Estimates, from a fitted model

Columns: ML-estimated formation energy [eV/atom]; ML-estimated Knoop hardness [gigapascals]; ML-estimated thermal conductivity [W/(cm K)]; ML-estimated mean atomic volume [Å³]
ytterbium oxide YbO5 -1.5, 3.32, 0.0233, 13.82
Li3Ge -0.36, 2.54, 0.154, 15.81
vanadium sulfide VS3 (Pm-3m) -0.80, 3.43, 0.0378, 17.67
CdSe0.75S0.25F0.06 -0.76, 1.07, 0.0266, 26.8
BHO -1.3, 2.68, 0.0484, 10.45
Sr3La2Y6Cu5O20 -2.9, 7.4, 0.0263, 13.06
CeBrO -3.3, 3.41, 0.0246, 21.3
Mn3Cu2 0.00, 4.17, 0.280, 13.37
CeAsF8 -3.1, 2.23, 0.0153, 15.37
ZrSb2I6F8 -1.8, 1.40, 0.0085, 27.8
Co-Re compound Co2Re 0.00, 6.5, 0.365, 11.96
diantimony pentasulfide -0.21, 0.90, 0.0170, 24.7
HgSb2Br11 -0.54, 0.64, 0.00490, 35.0
EuBr3 -2.0, 0.89, 0.0114, 30.1
Ti0.9Hf0.1H1.5 -0.47, 6.4, 0.181, 8.41
caesium metaphosphate -2.6, 2.21, 0.0153, 18.75
Ge2As2O -0.52, 4.71, 0.0444, 21.5
EuFCl -3.5, 1.97, 0.0190, 19.51
Nb-Ni compound Nb7.99Ni5.01 -0.17, 9.3, 0.142, 15.16
Os-Mg compound OsMg3 -0.02, 3.32, 0.173, 18.48
SrP4H2I2O17 -1.8, 3.70, 0.0138, 13.33
lithium platinum bromide Li2PtBr4 -1.2, 0.90, 0.0095, 25.4
Fe10Si2C3 -0.12, 8.7, 0.122, 10.37
cesium potassium yttrium chloride Cs2KYCl6 -2.5, 0.63, 0.0082, 34.2